# Approximate values from a learned model for materials that may not exist (not simulated directly)

film of Ba₅Ta₄O₁₅(0001) (P3̄m1) on YTaO₄(001) (P2/c)
functional: ML-r²SCAN+rVV10 with HSE06 band edges
valence band discontinuity ΔEv (positive if higher in Ba₅Ta₄O₁₅): 1.12 eV

film of CaSO₄(010) (Cmcm) on C(100) (Fd3̄m)
functional: ML-r²SCAN+rVV10 with HSE06 band edges
valence band discontinuity ΔEv (positive if higher in CaSO₄): -2.22 eV

film of Si₃Ge(112) (P4̄m2) [diamond structure (110)] on CaO(100) (Fm3̄m)
functional: ML-r²SCAN+rVV10 with HSE06 band edges
valence band discontinuity ΔEv (positive if higher in Si₃Ge): 3.16 eV

film of CdP₂(100) (Pna2₁) on Al₂O₃(0001) (R3̄c)
functional: ML-r²SCAN+rVV10 with HSE06 band edges
valence band discontinuity ΔEv (positive if higher in CdP₂): 2.69 eV

film of Ag₂GeS₃(010) (Cmc2₁) on Ge(111) (Fd3̄m)
functional: ML-r²SCAN+rVV10 with HSE06 band edges
valence band discontinuity ΔEv (positive if higher in Ag₂GeS₃): -0.93 eV

P212121 BaSiO3(001) on I23 Bi12GeO20(100)
functional: ML-r²SCAN+rVV10 with HSE06 band edges
valence band discontinuity ΔEv (positive if higher in BaSiO₃): -0.84 eV

film of PbTi₃O₇(001) (P2₁/m) on WSe₂(0001) (P6₃/mmc)
functional: ML-r²SCAN+rVV10 with HSE06 band edges
valence band discontinuity ΔEv (positive if higher in PbTi₃O₇): -1.70 eV

film of SrS(100) (Fm3̄m) on Ba₂ZnAs₂(010) (Ibam)
functional: ML-r²SCAN+rVV10 with HSE06 band edges
valence band discontinuity ΔEv (positive if higher in SrS): -2.02 eV